Task: estimate the ML-r2SCAN+rVV10 result for Pd2NaSe3 in bilayer form (remark: this method failed a lab check).
Answer: W_sep 0.414 J m⁻²

Q: What does ML-r2SCAN+rVV10 give for non-crystalline (SiO2)0.81(Nb2O5)0.131(Al2O3)0.06 (remark: a learned potential made the glass)?
A: The gravimetric density is 2.70 g/cm^3.

Q: What does ML-r2SCAN give for SrGa2O4 (space group Ama2)?
A: The electronic dielectric constant is 3.16.

Q: What does ML-r2SCAN give for ZnRh2W (space group P4/mmm)?
A: The formation energy per atom is -0.33 eV/atom.

Q: What does ML-RPBE give for a (001)-oriented Ga2Ir surface (space group Pnma)?
A: The *OH adsorption energy ΔE from RPBE is -0.19 eV.

Q: What does ML-HSE06 + spin-orbit coupling give for the GaSb/Hg0.125Cd0.875Se heterojunction, strained to InAs (001) (remark: this method failed a lab check)?
A: The VBO (first layer − the second layer) is 1.29 eV.

Task: estimate the ML-r2SCAN result for a-Ta48Hf34Cu18 (at.%) (remark: a learned potential made the glass; the modulus is about 15% above a fully relaxed glass's).
Answer: Young's modulus E 107 GPa

Q: What does ML-r2SCAN+rVV10 with HSE06 band edges give for CuPd(110) on Ti-ended PbTiO3(100) (tetragonal perovskite structure)?
A: The n-SBH is 1.11 eV.